Q: What does ML-DFT (r2SCAN) give for BaNiIrSb₂ in I-4m2, #119?
A: The shear elastic modulus is 23 GPa.

Q: What does ML-r²SCAN with HSE06 band edges give for V3B2 on AlGaN2(10-10) (remark: this method failed a lab check)?
A: The electron Schottky barrier is 1.7 eV.

Q: What does ML-DFT (r2SCAN) give for Hf₂TiWC₄ in P6₃/mmc, #194?
A: The predicted band gap is 0.0 eV.

Task: estimate the ML-DFT (r2SCAN) result for the (010) surface of La₆NiZn₅ in Cmmm, #65.
Answer: work function 3.0 eV

Task: estimate the ML-DFT (r2SCAN) result for CuW₃Mo₃O₁₈ in P3, #143 (remark: without LO-TO splitting).
Answer: maximum zone-center phonon frequency (no LO-TO splitting) 991 cm-1

Q: What does ML-DFT (r2SCAN) give for Er3Si5 on c-BN(001)?
A: The interfacial energy is 2.9 J m-2.

Task: estimate the ML-r²SCAN+rVV10 result for the Sn(100) [I4₁/amd]/SrCaSi(001) [Pnma] interface (remark: this method failed a lab check).
Answer: work of separation W_sep 1.3 J m-2

Task: estimate the ML-DD-r²SCANH result for CsZnScSe₃ in Cmcm, #63.
Answer: predicted band gap 3.2 eV

Q: What does ML-r²SCAN with HSE06 band edges give for a N-on-O substitution (N_O) in Ba₂Sn₃O₈ in C2/m, #12 (remark: further charges may be stable)?
A: The (0/1-) charge transition level above the VBM is 2.0 eV.

Task: estimate the ML-r²SCAN+rVV10 with HSE06 band edges result for a TiSe₂ contact to 1L PbI₂ (remark: this method failed a lab check).
Answer: electron Schottky barrier 1.3 eV

Q: What does ML-DFT (r2SCAN) give for CrTeS₄·H₂S in P-1, #2?
A: The electronic part of the relative permittivity (ε_el) is 7.7.

Task: estimate the ML-DFT (r2SCAN) result for Er₄GeS₂ in Cmcm, #63.
Answer: ρ(300 K) 91 micro-ohm cm